Estimates, from a fitted model

# ML-estimated melting temperature [K]; ML-estimated bulk modulus B [GPa]; ML-estimated Debye temperature [K]
FeI3 (ferric iodide) is 619 13 120
SmOI (samarium oxide iodide) is 1731 38 200
K6Nd2Pt3Br24 is 723 14 120
YCo2Si1.99Ga0.01 is 2001 140 500
K3InBr6 is 795 13 140
Fe5Sb2 is 1238 90 290
GaRh3 (Pm-3m, #221) is 1617 220 340
RbPt is 1045 29 130